Surrogate-model predictions

At the surrogate r2SCAN level, La_Si bound to a nearest-neighbour Si vacancy, q = +3 in 4H-SiC shows a migration enthalpy of 5.07 eV.